These calculated values have been blurred a little, so none is exact

crystal  space group  case  method  remark  result
wurtzite AlN  P63mc  complex formed by a N interstitial and a N interstitial  approximate HSE  the host may rearrange around N_i–N_i(-4); N_i–N_i(-4) may not be converged  (-2/-4) thermodynamic transition level above the valence band edge 5.07 eV
α-quartz SiO2  P3221  Al on Si's site next to interstitial Li  approximate HSE  some electrons of Al_Si–Li_i(-2) may be the host's own  (0/-2) thermodynamic transition level above the valence band edge 7.59 eV
zinc-blende GaP  F-43m  complex formed by an O substitutional on P and a Te substitutional on P  approximate HSE  -  binding energy (> 0 is attractive) for O_P^+1 + Te_P^+1 → (O_P-Te_P)^+2 -0.28 eV
θ-Al2O3  -  migration of the Mn interstitial, q=+2, unpaired electrons: 5  approximate r²SCAN  -  migration barrier height along [0 1 0] 0.82 eV